CsInSi<sub>7</sub>Te<sub>12</sub> [P1], temperature: 300 by ML-r2SCAN → κ<sub>L</sub> (avg., isotopically pure, 300 K, r2SCAN-BTE) 0.240 W/m·K
InAg<sub>3</sub>S<sub>3</sub> [P-31m], at T = 300 K by ML-r2SCAN → k<sub>L</sub> (no isotope scattering) 0.53 W/m·K
FrAu [Fm-3m], temperature: 300 by ML-r2SCAN → κ<sub>L</sub> (avg., isotopically pure, 300 K, r2SCAN-BTE) 0.67 W/m·K
Na<sub>6</sub>SrCl<sub>8</sub> [Fm-3m], at T = 300 K by ML-r2SCAN+rVV10 → k<sub>L</sub> (no isotope scattering) 1.49 W/m·K
La<sub>3</sub>YO<sub>6</sub> [R-3], temperature: 300 by ML-r2SCAN → κ<sub>L</sub> (avg., isotopically pure, 300 K, r2SCAN-BTE) 7.1 W/m·K
Ca<sub>8</sub>YSc<sub>7</sub>O<sub>20</sub> [P4<sub>2</sub>/m], temperature: 300 by ML-r2SCAN → κ<sub>L</sub> (avg., isotopically pure, 300 K, r2SCAN-BTE) 5.1 W/m·K
La<sub>3</sub>Nd<sub>3</sub>Y<sub>5</sub>Al<sub>5</sub>O<sub>24</sub> [P-1], at T = 300 K by ML-r2SCAN → k<sub>L</sub> (no isotope scattering) 3.5 W/m·K
copper(II) hexafluorotitanate [R-3], at T = 300 K by ML-r2SCAN+U → k<sub>L</sub> (no isotope scattering) 3.7 W/m·K
AlCd<sub>2</sub>InSi<sub>2</sub>Te<sub>8</sub> [P31m], temperature: 300 by ML-r2SCAN → κ<sub>L</sub> (avg., isotopically pure, 300 K, r2SCAN-BTE) 1.28 W/m·K
ZnY<sub>2</sub>SnN<sub>4</sub> [I-4] by ML-r2SCAN → κ<sub>L</sub> (avg., isotopically pure, 300 K, r2SCAN-BTE) 13.4 W/m·K
C<sub>7</sub>H<sub>6</sub>N<sub>4</sub>O<sub>4</sub> [P-1], at T = 300 K by ML-r2SCAN → k<sub>L</sub> (no isotope scattering) 1.71 W/m·K
Na<sub>14</sub>GaTe<sub>7</sub>AsP<sub>7</sub> [R3m], temperature: 300 by ML-r2SCAN+rVV10 → κ<sub>L</sub> (avg., isotopically pure, 300 K, r2SCAN-BTE) 0.50 W/m·K
CeZr<sub>2</sub>O<sub>6</sub> [C2/c], at T = 300 K by ML-r2SCAN → k<sub>L</sub> (no isotope scattering) 4.4 W/m·K
Sr<sub>2</sub>H<sub>3</sub>Cl [P-3m1], at T = 300 K by ML-r2SCAN → k<sub>L</sub> (no isotope scattering) 2.79 W/m·K
vanadous chloride [P-3m1], at T = 300 K by ML-r2SCAN+U+rVV10 → k<sub>L</sub> (no isotope scattering) 14.4 W/m·K
Nd<sub>2</sub>CuInS<sub>5</sub> [Pnma] by ML-r2SCAN+rVV10 → κ<sub>L</sub> (avg., isotopically pure, 300 K, r2SCAN-BTE) 1.51 W/m·K
Li2CaO2 [P-3m1] by ML-r2SCAN → κ<sub>L</sub> (avg., isotopically pure, 300 K, r2SCAN-BTE) 10.6 W/m·K
SnB<sub>4</sub>S<sub>7</sub> [Pmn2<sub>1</sub>] by ML-r2SCAN+rVV10 → κ<sub>L</sub> (avg., isotopically pure, 300 K, r2SCAN-BTE) 5.2 W/m·K
Bi<sub>2</sub>OS<sub>2</sub> [C2/m] by ML-r2SCAN+rVV10 → κ<sub>L</sub> (avg., isotopically pure, 300 K, r2SCAN-BTE) 2.40 W/m·K
Sr<sub>3</sub>Zn<sub>2</sub>O<sub>5</sub> [P-6m2], at T = 300 K by ML-r2SCAN → k<sub>L</sub> (no isotope scattering) 4.8 W/m·K
Tl<sub>2</sub>MgSiS<sub>4</sub> [I-42m] by ML-r2SCAN → κ<sub>L</sub> (avg., isotopically pure, 300 K, r2SCAN-BTE) 0.71 W/m·K
TlDyS<sub>2</sub> [R-3m], at T = 300 K by ML-r2SCAN+rVV10 → k<sub>L</sub> (no isotope scattering) 2.03 W/m·K
C<sub>18</sub>H<sub>20</sub>N<sub>2</sub>S<sub>2</sub> [P-1] by ML-r2SCAN+rVV10 → κ<sub>L</sub> (avg., isotopically pure, 300 K, r2SCAN-BTE) 1.68 W/m·K
AlGa<sub>2</sub>P<sub>3</sub> [Cc], at T = 300 K by ML-r2SCAN+rVV10 → k<sub>L</sub> (no isotope scattering) 50 W/m·K